Approximate values: calculated results with some random noise added.

System: the hexagonal Si3N4(0001)/trigonal SnSe2(0001) heterojunction; functional: approximate r2SCAN+rVV10 with HSE06 band edges; valence band lineup (film measured from the substrate): -0.3 eV.
Approximate r2SCAN+rVV10 with HSE06 band edges valence band lineup (film measured from the substrate) for the rock-salt KH(110)/orthorhombic Ca3GeO(121) heterojunction: -3.50 eV.
For I-42d MgGeP2(100) on I-42d SiO2(110), the approximate r2SCAN+rVV10 with HSE06 band edges valence band lineup (film measured from the substrate) is 3.89 eV.
Note on the cubic CuBr(110)/cubic CaF2(110) heterojunction: valence band lineup (film measured from the substrate) with approximate r2SCAN+rVV10 with HSE06 band edges is 4.87 eV.
Using approximate r2SCAN+rVV10 with HSE06 band edges, we find that the valence band lineup (film measured from the substrate) for the cubic C(100)/cubic IrP3(100) heterojunction is about -1.64 eV.
With the approximate r2SCAN+rVV10 with HSE06 band edges functional, the valence band lineup (film measured from the substrate) for the trirutile ZnSb2O6(100)/tetragonal SnO2(100) heterojunction works out to 0.2 eV.
Approximate r2SCAN+rVV10 with HSE06 band edges predicts the valence band lineup (film measured from the substrate) for the tetragonal GeO2(100)/orthorhombic Si2CN4(100) heterojunction to be -2.30 eV.
The approximate r2SCAN+rVV10 with HSE06 band edges result for the valence band lineup (film measured from the substrate) of Fd-3m Co3O4(110) on R-3m SrCN2(01-12) is about -0.53 eV.
The valence band lineup (film measured from the substrate) for the tetragonal MgH2(100)/perovskite GdGaO3(100) heterojunction (remark: 4f levels left out), according to approximate r2SCAN+rVV10 with HSE06 band edges, is about 0.32 eV.
According to approximate r2SCAN+rVV10 with HSE06 band edges, the valence band lineup (film measured from the substrate) for the cubic antiperovskite Ca3PN(110)/tetragonal HgCdTe2(100) [zincblende (110)] heterojunction equals about 1.23 eV.
The approximate r2SCAN+rVV10 with HSE06 band edges result for the valence band lineup (film measured from the substrate) of the rhombohedral Ga3PO7(11-20)/orthorhombic CsS(010) heterojunction is about -3.96 eV.
Note on the orthorhombic Si2N2O(110)/cubic GaP(110) heterojunction: valence band lineup (film measured from the substrate) with approximate r2SCAN+rVV10 with HSE06 band edges is about -1.68 eV.
For a system consisting of the cubic CsH(100)/monoclinic B4C(010) heterojunction, the approximate r2SCAN+rVV10 with HSE06 band edges valence band lineup (film measured from the substrate) is about 0.6 eV.
System: the rock-salt NiO(100)/cubic Si(100) heterojunction; functional: approximate r2SCAN+rVV10 with HSE06 band edges; valence band lineup (film measured from the substrate): -2.44 eV.
Approximate r2SCAN+rVV10 with HSE06 band edges | P-3m1 ZrSe2(0001) on Pnnm Bi2O2S(110) | valence band lineup (film measured from the substrate) | about 0.55 eV
